Estimates from a network trained on simulations for materials that may not exist:

According to ML-r²SCAN, tetragonal Ir₂InSi₂ (I4/mmm, no. 139) has an E_f of -0.5 eV atom⁻¹.

At the ML-r²SCAN level, Ca2Co6C (Fm-3m) shows an E_f of 0.2 eV atom⁻¹.

At the ML-r²SCAN level, tetragonal Cu₂NdRaO₅ (P4/mmm, no. 123) shows an E_f of -2.0 eV atom⁻¹.

At the ML-r²SCAN level, orthorhombic Ag₁₄As (Pmma, no. 51) shows an E_f of 0.0 eV atom⁻¹.

According to ML-GGA-PBEsol, orthorhombic RhH₂ (Pmmn, no. 59) has an E_f of 0.0 eV atom⁻¹.

At the ML-r²SCAN level, monoclinic Mg₄Cu₆SbAsO₁₂ (C2/m, no. 12) shows an E_f of -1.6 eV atom⁻¹.

At the ML-r2SCAN+rVV10 level, BaMgBiF (P4/nmm) shows an E_f of -2.1 eV atom⁻¹.

According to ML-r2SCAN+rVV10, Ba6Tl3GaB2Se12 (C2) has an E_f of -1.4 eV atom⁻¹.